Calculated results with some random noise added

Calculations on the nearest-neighbour pair of the Nb_Zr substitutional defect and a single Ca atom replacing Zr in baddeleyite (ZrO2) with approximate HSE06 (remark: the host may rearrange around Ca_Zr–Nb_Zr(+1); the host may rearrange around Ca_Zr(0)) yield a fixed-charge binding energy for Ca_Zr(0) + Nb_Zr(+1) → Ca_Zr–Nb_Zr(+1) of 0.65 eV.
With approximate HSE06, we obtain for Li at a site normally held by Ga immediately neighbouring Zr on the Ga sublattice in β-Ga2O3 an energy of the +1/0 transition above the valence band top of 0.23 eV.
With approximate HSE06, we obtain for interstitial H next to Ga occupying one Sn site in rutile SnO2 (P42/mnm) a binding energy (positive if they attract) (Fermi level at mid-gap) of 1.09 eV.
Calculations on the C monovacancy and a vacancy on the Si sublattice side by side in β-SiC with approximate HSE06 yield a transition level for +1/0 relative to the VBM of 1.66 eV.
Calculations on the Na_Sn substitutional defect with the Na-on-Sn substitution as its nearest neighbour in litharge-type SnO with approximate HSE06 yield a binding energy for all-neutral constituents of 0.33 eV.
Calculations on a vacancy on the nitrogen site beside a magnesium atom occupying an aluminum site in wurtzite AlN (P63mc) with approximate HSE06 yield a complex binding energy, Mg_Al(-1) + v_N(+3) → Mg_Al–v_N(+2) of 2.29 eV.
With approximate HSE06, we obtain for a nearest-neighbor pair of the In vacancy and Se on the P site in zinc-blende InP (remark: Se_P–v_In(+1) can rearrange into a lower defect; Se_P–v_In can rearrange into a lower defect; v_In(0) can rearrange into a lower defect; the host may rearrange around v_In(0); v_In can rearrange into a lower defect) an energy released by the reaction Se_P(+1) + v_In(0) → Se_P–v_In(+1) of 0.24 eV.
Calculations on Cr migration by the interstitial mechanism in GaN (P63mc) (wurtzite, charge +3, unpaired electrons: 3) with approximate HSE06 yield a migration barrier (within the (0 0 1) plane) of 1.98 eV.
Calculations on the Mg_B-O_N complex in bulk hexagonal BN with approximate HSE06 yield a fixed-charge binding energy (q = -1) of 2.99 eV.
Calculations on a complex of a N_O substitution and substitutional nitrogen on the oxygen sublattice in anatase TiO2 with approximate HSE06 (remark: N_O–N_O(+8) has rearranged away from the named sites; N_O–N_O(+8) may not be converged; N_O–N_O(+6) may not be converged; a level of N_O–N_O may be missing) yield an energy of the +8/+6 transition above the valence band top of 0.22 eV.
With approximate HSE06, we obtain for Ge replacing a Si atom next to Ti on the Si site in β-Si3N4 (remark: Ge_Si–Ti_Si(-3) has rearranged away from the named sites; some electrons of Ge_Si–Ti_Si(-3) may be the host's own) a binding energy of the complex formed via Ge_Si(-2) + Ti_Si(-1) → Ge_Si–Ti_Si(-3) of -1.02 eV.
With approximate HSE06, we obtain for C occupying one O site paired with substitutional C on the O site at nearest-neighbour distance in HfZrO4 (Pc) (an ordered alloy) (remark: the host may rearrange around C_O–C_O(+8); C_O–C_O(+8) may not be converged; the host may rearrange around C_O–C_O(+6); C_O–C_O(+6) may not be converged; a level of C_O–C_O may be missing) a ε(+8/+6) above the valence band maximum of 1.63 eV.
Calculations on the Nb_Hf substitutional defect next to substitutional Al on the Hf site in monoclinic HfO2 with approximate HSE06 yield a pair binding energy (Al_Hf(0) + Nb_Hf(+1) → Al_Hf–Nb_Hf(+1)) of 0.32 eV.
With approximate HSE06, we obtain for the 1NN complex of the V_La defect with the V_O defect in rhombohedral perovskite LaAlO3 a binding energy for E_F pinned at the valence band's top of -0.04 eV.
Calculations on the Be_C-V_C complex in cubic diamond (C) with approximate HSE06 (remark: Be_C–v_C(-3) may not be converged) yield a (-2/-3) level measured from the valence band maximum of 4.7 eV.
Calculations on a complex of W on the Mo site and a H atom at an interstitial site in 2H-MoS2 (P63/mmc) with approximate HSE06 yield a stabilization energy of the pair in W_Mo(0) + H_i(-1) → W_Mo–H_i(-1) of 0.07 eV.